Task: estimate the ML-r2SCAN+rVV10 result for BaSr2AlP3 in Cmce, no. 64 (T = 300 K).
Answer: monoisotopic lattice thermal conductivity 2.11 W/mK

Task: estimate the ML-r²SCAN result for hydrogen in tungsten at 600 K.
Answer: GB segregation free energy -1.42 eV

Q: What does ML-HSE give for Rb3Li2Sc3Cr6O26 in P3, no. 143?
A: The ε_inf is 2.95.

Task: estimate the ML-r²SCAN result for MnRhPdPt(111) in Pmmm, no. 47.
Answer: work function 4.75 eV

Task: estimate the ML-r²SCAN result for YHf4Al4Zn3Pd4(10-10) in P-6m2, no. 187.
Answer: work function 4.11 eV

Q: What does ML-r²SCAN give for Pa3S8 in P-62m, no. 189?
A: The predicted E_gap is 0.00 eV.

Q: What does ML-r²SCAN give for Ti3VC3 in Cmcm?
A: The bulk resistivity at room temperature is 40.8 micro-ohm cm.

Q: What does ML-r²SCAN give for a neutral S-site vacancy (VS) in Ag2MgGeS4 in I-42m, no. 121 (μ_S at the S-rich limit)?
A: The formation enthalpy is 2.16 eV.